Surrogate-model predictions

## R-3 Y6WO12(11-20) on F-43m ZnS(110)
ML-r²SCAN+rVV10 results
work of separation W_sep: 0.6 J m-2

## trigonal MgAl2C2 (10-11) covered by orthorhombic TcP3 (100)
ML-r²SCAN+rVV10 results
work of separation W_sep: 1.12 J m-2

## body-centered cubic K (100) covered by hexagonal Ti2GaC (0001)
ML-r²SCAN+rVV10 results
work of separation W_sep: 0.91 J m-2

## tetragonal V8N (110) covered by cubic RuAl (100)
ML-r²SCAN+rVV10 results
work of separation W_sep: 7.16 J m-2

## antifluorite K2Te (110) covered by cubic CsCl (110)
ML-r²SCAN+rVV10 results
work of separation W_sep: 0.45 J m-2

## cubic InP (110) covered by cubic Laves phase NdMg2 (111)
ML-r²SCAN+rVV10 results
remark: this method failed a lab check: work of separation
work of separation W_sep: 1.97 J m-2

## hexagonal Ru (10-10) covered by D0a Cu3Al (021)
ML-r²SCAN+rVV10 results
work of separation W_sep: 4.73 J m-2

## cubic ZnS (110) covered by ζ-Fe2N-type W2C (010)
ML-r²SCAN+rVV10 results
remark: this method failed a lab check: work of separation
work of separation W_sep: 2.15 J m-2

## tetragonal NbP (101) covered by orthorhombic NiGe (101)
ML-r²SCAN+rVV10 results
work of separation W_sep: 3.08 J m-2

## Ir (111) deposited on Al-terminated 211 MAX-type Ta2AlC (0001)
ML-r²SCAN+rVV10 results
remark: this method has passed no lab check, and failed one on pairs that react
work of separation W_sep: 5.02 J m-2

## cubic SiC2N4 (111) covered by trigonal Li2CeN2 (0001)
ML-r²SCAN+rVV10 results
work of separation W_sep: 1.47 J m-2

## hexagonal Tm (0001) covered by orthorhombic BaAg2 (011)
ML-r²SCAN+rVV10 results
work of separation W_sep: 1.65 J m-2

## Cu3Au-type HfIr3 (100) covered by face-centered cubic Ag (110)
ML-r²SCAN+rVV10 results
work of separation W_sep: 3.39 J m-2

## P-62m Pd2Si(0001) on Pm-3m PrCd(111)
ML-r²SCAN+rVV10 results
work of separation W_sep: 2.75 J m-2

## tetragonal GeO2 (100) covered by CaF2-type NiSi2 (110)
ML-r²SCAN+rVV10 results
remark: this method failed a lab check: work of separation
work of separation W_sep: 0.7 J m-2

## rhombohedral TlBiS2 (0001) covered by tetragonal Ti2N (110)
ML-r²SCAN+rVV10 results
remark: this method failed a lab check: work of separation
work of separation W_sep: 1.78 J m-2